These calculated values have been blurred a little, so none is exact

When a nearest-neighbor pair of a vacant arsenic site and beryllium replacing an aluminum atom in zinc-blende AlAs (F-43m) is calculated with approximate HSE06, the pair binding energy for a Fermi level at mid-gap is 0.88 eV. When Lu on Hf's site next to Sn on Hf's site in monoclinic HfO2 is calculated with approximate HSE06, the Fermi-level-dependent binding energy at mid-gap is 0.1 eV. When the F_O-H_i complex in quartz-type GeO2 is calculated with approximate HSE06, the binding energy of the neutral pair is 2.5 eV. When the first-neighbour pair formed by the Se monovacancy and substitutional N on the Se site in 2H-WSe2 is calculated with approximate HSE06, the complex binding energy, N_Se(0) + v_Se(0) + h⁺ → N_Se–v_Se(+1) is 1.26 eV. We ran approximate HSE06 on silicon in place of one aluminum atom paired with a silicon atom occupying an aluminum site in α-Al2O3 (R-3c) and found that its binding energy when E_F lies at the valence band's top is -0.41 eV. We ran approximate HSE06 on N in place of one Se atom beside Li on the Zn site in zinc-blende ZnSe (F-43m) and found that its stabilization energy of the pair in Li_Zn(-1) + N_Se(-1) + h⁺ → Li_Zn–N_Se(-1) is 0.18 eV. We ran approximate HSE06 on Cl substituting for C in the first coordination shell of substitutional Ti on the Si site in 4H-SiC and found that its complex binding energy for total charge +3 is 0.9 eV. When a nearest-neighbor pair of substitutional C on the Si sublattice and C at a Si site in α-quartz SiO2 is calculated with approximate HSE06 (remark: C_Si–C_Si(0) may not be converged), the binding energy at E_F = mid-gap is -0.3 eV. We ran approximate HSE06 on a single Si vacancy adjacent to a single O vacancy in orthorhombic Si2N2O (remark: the host may rearrange around v_O–v_Si(+2); a lower state of v_O–v_Si(+2) may be missing; a lower state of v_Si(+1) may be missing; v_Si can rearrange into a lower defect) and found that its binding energy at E_F = the valence band's top is 2.98 eV. We ran approximate HSE06 on a single Mg atom replacing Ti next to an empty O lattice site in rutile TiO2 (remark: sensitive to the host's soft mode) and found that its complex binding energy for total charge -1 is -0.21 eV. We ran approximate HSE06 on Sn on Zn's site next to a vacancy of Zn in wurtzite ZnO (P63mc) and found that its stabilization energy of the pair in Sn_Zn(+2) + v_Zn(-2) → Sn_Zn–v_Zn(0) is 1.97 eV. We ran approximate HSE06 on a single Sn atom replacing Ga with As occupying one Ga site as its nearest neighbour in zinc-blende GaAs and found that its complex binding energy, As_Ga(+1) + Sn_Ga(+1) → As_Ga–Sn_Ga(+2) is 0.13 eV. When interstitial H and Cl substituting for Te on neighbouring sites in ZnTe (F-43m) is calculated with approximate HSE06, the binding energy with the Fermi level at mid-gap is 1.37 eV. We ran approximate HSE06 on O replacing a N atom paired with the N vacancy in BN (F-43m) (remark: O_N–v_N can rearrange into a lower defect; v_N can rearrange into a lower defect) and found that its binding energy (positive if they attract) (O_N(+1) + v_N(+1) → O_N–v_N(+2)) is -0.53 eV. When the N-on-O substitution adjacent to interstitial H in rhombohedral LaAlO3 is calculated with approximate HSE06, the reaction energy gain for N_O(-1) + H_i(-1) → N_O–H_i(-2) is -0.43 eV. We ran approximate HSE06 on a Mg_Zn substitution paired with a V_O vacancy in crystalline InGaZnO4, with Ga and Zn ordered in rows and found that its charge-neutral pair binding energy is -0.36 eV. When a complex of a single F atom replacing O and the V_O defect at nearest-neighbour separation in bixbyite Y2O3 is calculated with approximate HSE06, the reaction energy gain for F_O(+1) + v_O(0) → F_O–v_O(+1) is 0 eV. We ran approximate HSE06 on a nearest-neighbor pair of Ga replacing a Cd atom and a Ga atom occupying a Cd site in zinc-blende CdTe and found that its binding energy (positive if they attract) (Ga_Cd(+1) + Ga_Cd(+1) + 2 e⁻ → Ga_Cd–Ga_Cd(0)) is -0.03 eV. When sulfur on the silicon site beside gold in place of one silicon atom in Si-I is calculated with approximate HSE06, the neutral-state association energy is 2.11 eV. When In substituting for Sn paired with Nb substituting for Sn in rutile SnO2 is calculated with approximate HSE06, the E_B (neutral) is 2.69 eV. We ran approximate HSE06 on Ga replacing a Si atom next to a Ga_Si substitution in zinc-blende SiGe (F-43m) (an ordered alloy) and found that its binding energy (positive if they attract) (Ga_Si(-1) + Ga_Si(-1) → Ga_Si–Ga_Si(-2)) is -0.21 eV. When a complex of Zn substituting for Ga and a vacant P site in zinc-blende GaP is calculated with approximate HSE06 (remark: v_P can rearrange into a lower defect), the binding energy with pair and constituents neutral is 2.42 eV. When B substituting for Si and B occupying one Si site side by side in beta-Si3N4 (P63/m) is calculated with approximate HSE06, the binding energy of the complex formed via B_Si(-1) + B_Si(0) → B_Si–B_Si(-1) is 0.25 eV. We ran approximate HSE06 on a complex of the N-on-O substitution and substitutional F on the O site at nearest-neighbour separation in m-ZrO2 and found that its binding energy with pair and constituents neutral is 3.71 eV. When C on O's site next to interstitial Li in β-Ga2O3 is calculated with approximate HSE06 (remark: the host may rearrange around C_O–Li_i(+3); the host may rearrange around C_O(+2)), the pair binding energy at total charge +3 is -0.43 eV. When a single Sn atom replacing In adjacent to the V_Ga defect in CuAu-type InGaAs2 (an ordered alloy) is calculated with approximate HSE06 (remark: Sn_In–v_Ga can rearrange into a lower defect; v_Ga can rearrange into a lower defect), the binding energy for all-neutral constituents is 1.08 eV. We ran approximate HSE06 on a nearest-neighbor pair of a C_O substitution and C replacing an O atom in bixbyite In2O3 (remark: C_O–C_O(+6) may not be converged; the host may rearrange around C_O(+4); a level of C_O–C_O may be missing) and found that its binding energy (positive if they attract) (C_O(+2) + C_O(+4) → C_O–C_O(+6)) is -0.47 eV. We ran approximate HSE06 on B on Al's site next to Hf on Al's site in 2H-AlN and found that its binding energy (positive if they attract) (B_Al(0) + Hf_Al(-1) → B_Al–Hf_Al(-1)) is 1.14 eV.